Estimated by a model fitted to DFT

| formula | symmetry | case | functional | result |
|---|---|---|---|---|
| zincblende aluminum arsenide | - | (C_As + Na_Al) complex | ML-predicted HSE06 | E_bind (neutral pair from neutral constituents, energy cost of separating the pair) 0.5 eV |
| bixbyite indium oxide | No. 206 | (Be_In + Ti_In) complex | surrogate HSE06 | E_bind (Be_In[0] + Ti_In[+] ⇌ (Be_In–Ti_In)[+], energy cost of separating the pair) 0.19 eV |